These calculated values have been blurred a little, so none is exact

With approximate HSE, we obtain for the boron-hydrogen pair (B<sub>C</sub>–H<sub>i</sub>) in 4H-silicon carbide a pair binding energy (positive = bound) for B<sub>C</sub><sup>-</sup> + H<sub>i</sub><sup>+</sup> ⇌ (B<sub>C</sub>–H<sub>i</sub>)<sup>0</sup> of 1.5 eV.
With approximate HSE, we obtain for the yttrium-zirconium pair (Y<sub>Al</sub>–Zr<sub>Al</sub>) in alpha-alumina in R-3c a pair binding energy (positive = bound) for Y<sub>Al</sub><sup>0</sup> + Zr<sub>Al</sub><sup>+</sup> ⇌ (Y<sub>Al</sub>–Zr<sub>Al</sub>)<sup>+</sup> of 0.52 eV.
Calculations on Al on Hf's site next to Ti on Hf's site in HfO2 in Pca21 with approximate HSE yield a pair binding energy (positive = bound) for Al<sub>Hf</sub><sup>-</sup> + Ti<sub>Hf</sub><sup>-</sup> ⇌ (Al<sub>Hf</sub>–Ti<sub>Hf</sub>)<sup>2-</sup> of 0.22 eV.